Approximate values from a learned model (not first-principles results):

Task: estimate the ML-HSE06 + SOC result for the GaP0.875As0.125–GaAs0.25P0.625Sb0.125 heterointerface grown on InP(001) (remark: this method failed a lab check).
Answer: conduction band discontinuity ΔEc (positive if higher in GaAs0.25P0.625Sb0.125) 0.10 eV

Q: What does ML-HSE06 + SOC give for Si0.71875Ge0.28125/Ge0.90625Sn0.09375 on In0.3125Ga0.6875P(110) (remark: this method failed a lab check)?
A: The conduction band discontinuity ΔEc (positive if higher in Ge0.90625Sn0.09375) is -0.02 eV.

Task: estimate the ML-HSE06 + SOC result for ZnS0.5Te0.5/GaAs0.125P0.875 on GaP(001) (remark: this method failed a lab check).
Answer: conduction band discontinuity ΔEc (positive if higher in GaAs0.125P0.875) 0.01 eV

Q: What does ML-HSE06 + SOC give for the InSb0.5As0.5–Al0.6875In0.3125Sb heterointerface grown on InP(001) (remark: this method failed a lab check)?
A: The conduction band discontinuity ΔEc (positive if higher in In0.3125Al0.6875Sb) is 0.71 eV.

Q: What does ML-HSE06 + SOC give for the In0.6875Al0.3125As0.1875P0.8125–In0.9375Ga0.0625As0.4375P0.5625 heterointerface grown on InP(001) (remark: this method failed a lab check)?
A: The conduction band discontinuity ΔEc (positive if higher in In0.9375Ga0.0625As0.4375P0.5625) is -0.53 eV.

Task: estimate the ML-HSE06 + SOC result for the Ge0.84375Si0.15625–Si0.6875Ge0.1875Sn0.125 heterointerface grown on Si0.5Ge0.5(001) (remark: this method failed a lab check).
Answer: conduction band discontinuity ΔEc (positive if higher in Si0.6875Ge0.1875Sn0.125) -0.28 eV

Q: What does ML-HSE06 + SOC give for Ge/Si0.65625Ge0.25Sn0.09375 on Si0.9375Ge0.0625(001) (remark: this method failed a lab check)?
A: The conduction band discontinuity ΔEc (positive if higher in Si0.65625Ge0.25Sn0.09375) is -0.34 eV.

Q: What does ML-HSE06 + SOC give for the Ga0.875In0.125Sb–Ga0.75In0.25Sb heterointerface grown on GaSb(110) (remark: this method failed a lab check)?
A: The conduction band discontinuity ΔEc (positive if higher in In0.25Ga0.75Sb) is 0.00 eV.

Q: What does ML-HSE06 + SOC give for the AlN–In0.0625Al0.3125Ga0.625N heterointerface grown on GaN(0001) (remark: this method failed a lab check)?
A: The conduction band discontinuity ΔEc (positive if higher in In0.0625Al0.3125Ga0.625N) is -1.23 eV.

Q: What does ML-HSE06 + SOC give for the Ga0.6875In0.3125As–Al0.3125In0.6875P heterointerface grown on GaAs(001) (remark: this method failed a lab check)?
A: The conduction band discontinuity ΔEc (positive if higher in In0.6875Al0.3125P) is 0.58 eV.

Q: What does ML-HSE06 + SOC give for the Al0.3125In0.6875As–CdS heterointerface grown on InP0.9375Sb0.0625(110) (remark: this method failed a lab check)?
A: The conduction band discontinuity ΔEc (positive if higher in CdS) is -0.25 eV.

Q: What does ML-HSE06 + SOC give for the GaAs–Ga0.5In0.5As heterointerface grown on GaAs(001) (remark: this method failed a lab check)?
A: The conduction band discontinuity ΔEc (positive if higher in In0.5Ga0.5As) is -0.35 eV.

Task: estimate the ML-HSE06 + SOC result for the GaSb–In0.5625Al0.4375As0.6875Sb0.3125 heterointerface grown on InP(001) (remark: this method failed a lab check).
Answer: conduction band discontinuity ΔEc (positive if higher in In0.5625Al0.4375As0.6875Sb0.3125) -0.36 eV

Q: What does ML-HSE06 + SOC give for the Ge0.53125Si0.46875–Al0.25Ga0.75As0.625P0.375 heterointerface grown on GaAs(110) (remark: this method failed a lab check)?
A: The conduction band discontinuity ΔEc (positive if higher in Al0.25Ga0.75As0.625P0.375) is 0.38 eV.

Q: What does ML-HSE06 + SOC give for the Ga0.0625In0.9375As–AlSb0.0625P0.9375 heterointerface grown on InP(001) (remark: this method failed a lab check)?
A: The conduction band discontinuity ΔEc (positive if higher in AlP0.9375Sb0.0625) is 0.45 eV.

Q: What does ML-HSE06 + SOC give for the Zn0.75Mg0.25Se0.25Te0.75–Ga0.5In0.5As heterointerface grown on ZnSe(001) (remark: this method failed a lab check)?
A: The conduction band discontinuity ΔEc (positive if higher in In0.5Ga0.5As) is -0.88 eV.

Task: estimate the ML-HSE06 + SOC result for the In0.25Ga0.75As0.3125Sb0.6875–In0.5Al0.5As0.5625Sb0.4375 heterointerface grown on InP(001) (remark: this method failed a lab check).
Answer: conduction band discontinuity ΔEc (positive if higher in In0.5Al0.5As0.5625Sb0.4375) 0.25 eV

Q: What does ML-HSE06 + SOC give for the Al0.25Ga0.75As0.6875P0.3125–GaAs heterointerface grown on In0.0815Ga0.9185As(001) (remark: this method failed a lab check)?
A: The conduction band discontinuity ΔEc (positive if higher in GaAs) is -0.31 eV.

Task: estimate the ML-HSE06 + SOC result for the Al0.875In0.125P–In0.0625Al0.125Ga0.8125As heterointerface grown on InP(110) (remark: this method failed a lab check).
Answer: conduction band discontinuity ΔEc (positive if higher in In0.0625Al0.125Ga0.8125As) -0.26 eV

Task: estimate the ML-HSE06 + SOC result for the AlAs–CdSe heterointerface grown on GaAs(001) (remark: this method failed a lab check).
Answer: conduction band discontinuity ΔEc (positive if higher in CdSe) -0.91 eV

Task: estimate the ML-HSE06 + SOC result for Cd0.875Mg0.125S0.8125Se0.1875/In0.5625Al0.125Ga0.3125N0.5Sb0.5 on In0.5Ga0.5Sb(001) (remark: this method failed a lab check).
Answer: conduction band discontinuity ΔEc (positive if higher in In0.5625Al0.125Ga0.3125N0.5Sb0.5) -0.07 eV

Task: estimate the ML-HSE06 + SOC result for Al0.625Ga0.375As0.6875P0.3125/AlAs0.75P0.125Sb0.125 on GaAs(001) (remark: this method failed a lab check).
Answer: conduction band discontinuity ΔEc (positive if higher in AlAs0.75P0.125Sb0.125) -0.13 eV

Task: estimate the ML-HSE06 + SOC result for AlAs0.625P0.375/Al0.6875Ga0.3125As0.5Sb0.5 on GaAs(110) (remark: this method failed a lab check).
Answer: conduction band discontinuity ΔEc (positive if higher in Al0.6875Ga0.3125As0.5Sb0.5) 0.04 eV

Q: What does ML-HSE06 + SOC give for the Al0.0625In0.9375P–InP0.375As0.625 heterointerface grown on AlAs0.25Sb0.75(110) (remark: this method failed a lab check)?
A: The conduction band discontinuity ΔEc (positive if higher in InAs0.625P0.375) is -0.21 eV.

Task: estimate the ML-HSE06 + SOC result for In0.4375Ga0.5625As0.625P0.375/GaAs0.8125P0.1875 on Ge(110) (remark: this method failed a lab check).
Answer: conduction band discontinuity ΔEc (positive if higher in GaAs0.8125P0.1875) 0.14 eV

Q: What does ML-HSE06 + SOC give for the In0.1875Al0.125Ga0.6875As–Ga0.0625Al0.9375As heterointerface grown on InP(001) (remark: this method failed a lab check)?
A: The conduction band discontinuity ΔEc (positive if higher in Al0.9375Ga0.0625As) is 0.40 eV.

Task: estimate the ML-HSE06 + SOC result for the In0.0625Ga0.9375As0.125Sb0.875–In0.6875Ga0.3125As0.5625P0.4375 heterointerface grown on GaAs(001) (remark: this method failed a lab check).
Answer: conduction band discontinuity ΔEc (positive if higher in In0.6875Ga0.3125As0.5625P0.4375) -0.40 eV

Task: estimate the ML-HSE06 + SOC result for the Mg0.875Cd0.125S–GaP0.1875As0.8125 heterointerface grown on GaAs(001) (remark: this method failed a lab check).
Answer: conduction band discontinuity ΔEc (positive if higher in GaAs0.8125P0.1875) -0.24 eV

Task: estimate the ML-HSE06 + SOC result for the Al0.8125In0.1875Sb–Al0.25Ga0.75As0.125Sb0.875 heterointerface grown on GaSb(001) (remark: this method failed a lab check).
Answer: conduction band discontinuity ΔEc (positive if higher in Al0.25Ga0.75As0.125Sb0.875) -0.38 eV

Task: estimate the ML-HSE06 + SOC result for AlSb/In0.125Ga0.875Sb on InP(110) (remark: this method failed a lab check).
Answer: conduction band discontinuity ΔEc (positive if higher in In0.125Ga0.875Sb) -0.06 eV

Q: What does ML-HSE06 + SOC give for the In0.9375Ga0.0625As0.3125P0.6875–In0.9375Ga0.0625As0.1875P0.8125 heterointerface grown on InP(001) (remark: this method failed a lab check)?
A: The conduction band discontinuity ΔEc (positive if higher in In0.9375Ga0.0625As0.1875P0.8125) is 0.06 eV.

Task: estimate the ML-HSE06 + SOC result for the Mg0.1875Cd0.8125Se–InP heterointerface grown on InP(001) (remark: this method failed a lab check).
Answer: conduction band discontinuity ΔEc (positive if higher in InP) 0.14 eV